Properties predicted by machine learning for known or invented materials.

Compound, Symmetry, Case, Method, Remark, Result
ordered Na1.5Li1.5TaZn2O6, #12, -, ML-r2SCAN+rVV10, -, predicted bandgap 3.16 eV
ordered MnGa0.75Al4.25, #5, -, ML-DFT-PBEsol, -, bulk modulus K 118 GPa
Lu2Bi4Se9, #5, -, ML-r2SCANh, -, ε(0) 38.0
single-layer SnS2/ZrN (100) interface, -, -, ML-r2SCAN+rVV10, -, Wad (unrelaxed) 2.96 J m⁻²
MgFeCrO4, #91, -, ML-hybrid DFT (HSE06), -, electronic dielectric constant 4.18
Ca2Zn6Si3, #189, -, ML-DFT (r2SCAN), -, bulk modulus K 73 GPa
PmP2O6Br (10-1), #4, -, ML-DFT (r2SCAN), 4f levels left out, IP 7.64 eV
Ge in hcp Co at 400 K, -, -, ML-DFT (r2SCAN), -, grain-boundary segregation free energy ΔG_seg -0.30 eV
MnTl2Cr2Ga, #44, -, ML-DFT (r2SCAN), -, predicted bandgap 0.00 eV
Hf5Ge2As, I4/mcm, -, ML-DFT (r2SCAN), -, formation enthalpy -0.79 eV/atom
NiCoSe4, P2/m, "Se migration by the vacancy mechanism, path: the easiest", ML-r2SCAN on a learned potential's paths, -, migration barrier 1.19 eV
Y2ZrCu6, #191, -, ML-DFT (r2SCAN), -, intrinsic resistivity at 300 K 30.8 micro-ohm cm
Y3Ca/amorphous ZrO2, -, -, ML-DFT (r2SCAN), a learned potential made the glass; this method failed a lab check, "Φm,eff 3.55 eV"
BaAs2, #7, "Cr(As) defect, optimal growth conditions for forming the defect", ML-r2SCAN+rVV10 with HSE06 band edges, further charges may be stable, formation energy with the Fermi level at midgap 2.08 eV
ordered Ge0.75Si0.25O2, #154, P(Si) defect, ML-r2SCAN with HSE06 band edges, further charges may be stable, (0/1-) acceptor level above the valence band 5.11 eV
LaAl3C3 (10-10), #194, -, ML-RPBE, -, E_ads(N) from RPBE -0.23 eV
LaAl0.5Lu0.5O3/Ba0.5Sr0.5Zr0.5Sn0.5O3 on Ba0.5Pb0.5Hf0.5Ti0.5O3(001), -, -, an ML model of a dielectric-dependent hybrid with spin–orbit coupling, this method failed a lab check, conduction band offset of Ba0.5Sr0.5Zr0.5Sn0.5O3 with respect to LaAl0.5Lu0.5O3 -0.58 eV
SrLiGe3As4S6, #2, V(As) defect, ML-r2SCAN+rVV10 with HSE06 band edges, further charges may be stable, (0/1-) acceptor level above the valence band 0.66 eV
Tm2SeS2, Immm, -, ML-DFT (r2SCAN), without LO-TO splitting, highest phonon wavenumber at q = 0 (without LO–TO splitting) 299 cm⁻¹
amorphous Sb65Al19Ca16 oxide, -, -, ML-DFT (r2SCAN), a learned potential made the glass, ΔE_form -2.24 eV/atom
interface between Ru (0001) and Mo-terminated MoC (0001) (tungsten carbide structure), -, -, ML-r2SCAN+rVV10, this method failed a lab check, interface separation energy 5.63 J m⁻²
AlRhO3 (100), #12, -, ML-DFT (r2SCAN), -, specific surface energy 0.94 J m⁻²
Au5SiSb, P4/mmm, (001) surface, "ML-BEEF-vdW, on RPBE's structures", -, adsorption energy ΔE_Cl calculated with the BEEF-vdW functional -0.41 eV
amorphous Ti0.9Si0.1O1.22N0.52 on SiGe, -, -, ML-r2SCAN with hybrid band edges, a learned potential made the glass; this method failed a lab check, conduction band discontinuity (Ti0.9Si0.1O1.22N0.52 relative to SiGe) 0.27 eV